Formula & Space group & Case & Method & Remark & Result \\
\hline
MgMo$_{3}$S$_{4}$ & P$\bar{1}$ & I replacing S, optimal growth conditions for forming the defect & ML-r2SCAN with HSE06 band edges & further charges may be stable & formation energy with Fermi level in mid gap 2.07 eV \\
DySbS$_{4}$ & I4$_{1}$/acd & H interstitial, optimal growth conditions for forming the defect & ML-r2SCAN with HSE06 band edges & further charges may be stable & formation energy with Fermi level in mid gap 0.83 eV \\
Zr$_{2}$Sc$_{4}$In$_{3}$SiN$_{11}$ & P$\bar{3}$m1 & F interstitial & an ML model of the study of a defect (r2SCAN, against HSE06's band edges) & further charges may be stable & defect's formation energy in mid-gap, under the growth that favours it 2.36 eV \\
As$_{2}$Te$_{3}$ & R$\bar{3}$m & C interstitial & an ML model of the study of a defect (r2SCAN+rVV10, against HSE06's band edges) & further charges may be stable & defect's formation energy in mid-gap, under the growth that favours it 3.25 eV \\
CdBeS2 & Pna21 & S on Cd's site, in the growth that favours it most & ML-r2SCAN with HSE06 band edges & further charges may be stable & formation energy with Fermi level in mid gap 1.98 eV \\
Na$_{5}$InGe$_{2}$ & P2$_{1}$/m & In-on-Ge antisite defect, optimal growth conditions for forming the defect & ML-r2SCAN with HSE06 band edges & further charges may be stable & formation energy with Fermi level in mid gap 0.51 eV \\
BaNb2O4 & Pbcm & interstitial H & an ML model of the study of a defect (r2SCAN, against HSE06's band edges) & further charges may be stable & defect's formation energy in mid-gap, under the growth that favours it 1.38 eV \\
Na$_{2}$SrGeS$_{4}$ & Fmm2 & Sr-on-S antisite defect, optimal growth conditions for forming the defect & ML-r2SCAN+rVV10 with HSE06 band edges & further charges may be stable & formation energy with Fermi level in mid gap 3.30 eV \\
HfGeO$_{4}$ & I4$_{1}$/a & Br interstitial & an ML model of the study of a defect (r2SCAN, against HSE06's band edges) & further charges may be stable & defect's formation energy in mid-gap, under the growth that favours it 8.55 eV \\
CuP$_{2}$Se & Pbca & F replacing Se, optimal growth conditions for forming the defect & ML-r2SCAN+rVV10 with HSE06 band edges & further charges may be stable & formation energy with Fermi level in mid gap 1.42 eV \\
In$_{2}$Hf$_{2}$O$_{7}$ & Fd$\bar{3}$m & In self-interstitial, optimal growth conditions for forming the defect & ML-r2SCAN with HSE06 band edges & further charges may be stable & formation energy with Fermi level in mid gap 0.72 eV \\
Sc3PtO6 & R-3 & interstitial O & an ML model of the study of a defect (r2SCAN, against HSE06's band edges) & further charges may be stable & defect's formation energy in mid-gap, under the growth that favours it 0.90 eV \\
AlSb & F-43m & interstitial H & an ML model of the study of a defect (r2SCAN, against HSE06's band edges) & further charges may be stable & defect's formation energy in mid-gap, under the growth that favours it 1.67 eV \\
CaMnSe$_{2}$ & P$\bar{4}$m2 & vacancy on the Ca sublattice, optimal growth conditions for forming the defect & ML-r2SCAN with HSE06 band edges & further charges may be stable & formation energy with Fermi level in mid gap 1.16 eV \\
IrSb$_{2}$ & P2$_{1}$/c & Ge replacing Sb, optimal growth conditions for forming the defect & ML-r2SCAN with HSE06 band edges & further charges may be stable & formation energy with Fermi level in mid gap 0.18 eV \\
Tm$_{2}$MgSe$_{4}$ & Fd$\bar{3}$m & As replacing Se, optimal growth conditions for forming the defect & ML-r2SCAN+rVV10 with HSE06 band edges & further charges may be stable & formation energy with Fermi level in mid gap 1.55 eV \\
CdZn4Se5 & R3m & Na on Zn's site, in the growth that favours it most & ML-r2SCAN with HSE06 band edges & further charges may be stable & formation energy with Fermi level in mid gap 0.26 eV \\
Sn$_{2}$O$_{3}$ & R$\bar{3}$ & H interstitial & an ML model of the study of a defect (r2SCAN+rVV10, against HSE06's band edges) & further charges may be stable & defect's formation energy in mid-gap, under the growth that favours it 1.55 eV \\
ordered ScAl$_{0.5}$Ga$_{4.5}$Sb$_{6}$ & I$\bar{4}$2m & vacancy on the Ga sublattice, optimal growth conditions for forming the defect & ML-r2SCAN with HSE06 band edges & further charges may be stable & formation energy with Fermi level in mid gap 1.68 eV \\
Bi$_{2}$O$_{2}$(SeO$_{4}$) & C2/c & Mg replacing Bi & an ML model of the study of a defect (r2SCAN, against HSE06's band edges) & further charges may be stable & defect's formation energy in mid-gap, under the growth that favours it 1.02 eV \\
Nb$_{2}$Ir$_{2}$GaSb & I$\bar{4}$2d & As replacing Sb, optimal growth conditions for forming the defect & ML-r2SCAN with HSE06 band edges & further charges may be stable & formation energy with Fermi level in mid gap 0.16 eV \\
Bi$_{12}$SnO$_{20}$ & I23 & Co interstitial & an ML model of the study of a defect (r2SCAN, against HSE06's band edges) & further charges may be stable & defect's formation energy in mid-gap, under the growth that favours it 1.31 eV \\
MgSiP$_{2}$ & I$\bar{4}$2d & P self-interstitial, optimal growth conditions for forming the defect & ML-r2SCAN with HSE06 band edges & further charges may be stable & formation energy with Fermi level in mid gap 2.58 eV \\
Zn$_{3}$O(SO$_{4}$)$_{2}$ & P2$_{1}$/m & H interstitial, optimal growth conditions for forming the defect & ML-r2SCAN with HSE06 band edges & further charges may be stable & formation energy with Fermi level in mid gap 0.94 eV \\
TiSiO$_{4}$ & F$\bar{4}$3m & Al replacing Ti, optimal growth conditions for forming the defect & ML-r2SCAN with HSE06 band edges & further charges may be stable & formation energy with Fermi level in mid gap 0.36 eV \\
Ba3CaSi2 & Ibam & In on Ca's site, in the growth that favours it most & ML-r2SCAN with HSE06 band edges & further charges may be stable & formation energy with Fermi level in mid gap 0.37 eV \\
GaTiO3 & P-31m & Al on Ti's site & an ML model of the study of a defect (r2SCAN, against HSE06's band edges) & further charges may be stable & defect's formation energy in mid-gap, under the growth that favours it 0.60 eV \\
Ga$_{2}$O$_{3}$ & R$\bar{3}$c & Br replacing O, optimal growth conditions for forming the defect & ML-r2SCAN with HSE06 band edges & further charges may be stable & formation energy with Fermi level in mid gap 2.59 eV \\
Ca$_{2}$MgMoO$_{6}$ & I4/m & Cu replacing Mg, optimal growth conditions for forming the defect & ML-r2SCAN with HSE06 band edges & further charges may be stable & formation energy with Fermi level in mid gap 0.08 eV \\
DyBiTe3 & R3m & N on Te's site, in the growth that favours it most & ML-r2SCAN+rVV10 with HSE06 band edges & further charges may be stable & formation energy with Fermi level in mid gap 1.58 eV \\
Na$_{2}$SbNbO$_{6}$ & C2 & vacancy on the Nb sublattice, optimal growth conditions for forming the defect & ML-r2SCAN with HSE06 band edges & further charges may be stable & formation energy with Fermi level in mid gap 5.84 eV \\
Cs$_{2}$ZrO$_{3}$ & Cmcm & vacancy on the O sublattice, optimal growth conditions for forming the defect & ML-r2SCAN with HSE06 band edges & further charges may be stable & formation energy with Fermi level in mid gap -0.44 eV \\